Estimates for ideal, clean interfaces

orthorhombic CrB(010)/cubic Ir(100); ML-predicted r2SCAN+rVV10; separation work 5.9 J m⁻²